Estimated by a model fitted to DFT

PtSn2 (111) [Fm-3m] on Pd13Te3 (111) [Fd-3m] by ML-estimated r2SCAN+rVV10 -> work of separation W_sep 2.64 J m-2
HfW2 (110) [Fd-3m] on W2B (101) [I4/mcm] by ML-estimated r2SCAN+rVV10 -> work of separation W_sep 6.98 J m-2